## Hf12Co4C3N2O9 (P-6m2)
ML-PBEsol + SOC results
ρ(300 K): 60 μΩ-cm

## Gd2MgBe2Si2O10 (P21/c), (001) surface
ML-r2SCAN results
E$_{vac}$ − E$_{VBM}$: 6.43 eV